Estimated by a model fitted to DFT

gallium nitride (GaN), migration of the phosphorus interstitial, singly positive by ML-DFT-r2SCAN → migration barrier 1.2 eV
hexagonal La2O3, diffusion of the As_O-V_O complex, singly positive by ML-predicted DFT-r2SCAN → migration barrier 1.95 eV
3C-SiC, migration of the calcium interstitial, doubly positive by surrogate DFT-r2SCAN → migration barrier 2.26 eV
β-Si3N4, migration of the tin interstitial, singly positive by ML-estimated DFT-r2SCAN → migration barrier 0.26 eV
cadmium telluride (CdTe), migration of the manganese interstitial, net charge 0 by ML-DFT-HSE06 → migration barrier 0.45 eV
α-quartz SiO2, migration of the gallium interstitial, triply positive by ML-estimated DFT-HSE06 → migration barrier 0.2 eV
aluminum arsenide (AlAs), migration of the cadmium interstitial, doubly positive by ML-predicted DFT-r2SCAN → migration barrier 0.72 eV
diamond-cubic C, migration of the titanium interstitial, net charge +4 by surrogate DFT-r2SCAN → migration barrier 2.44 eV
garnet Y3Al5O12, diffusion of the Cl_O-V_O complex, singly positive by ML-DFT-r2SCAN → migration barrier 3.59 eV
GeO2 (P3121), As migration by the interstitial mechanism, α-quartz, charge +1 by ML-estimated DFT-HSE06 → migration barrier 0.98 eV
aluminum nitride (AlN), migration of the palladium interstitial, doubly positive by ML-estimated DFT-r2SCAN → migration barrier 1.57 eV
zinc-blende ZnS, migration of the tin interstitial, doubly positive by ML-DFT-r2SCAN → migration barrier 1.01 eV
fluorite-type CoSi2, diffusion of the K_Co-V_Co complex by surrogate DFT-r2SCAN → migration barrier 2.87 eV
ordered zinc-blende Si0.5Ge0.5, migration of the chromium interstitial, triply positive by surrogate DFT-r2SCAN → migration barrier 1.26 eV
corundum Al2O3, migration of the cadmium interstitial, doubly positive by ML-predicted DFT-r2SCAN → migration barrier 2.2 eV
tetragonal ZrO2, diffusion of the Sn_Zr-V_Zr complex, net charge -4 by ML-estimated DFT-HSE06 → migration barrier 2.93 eV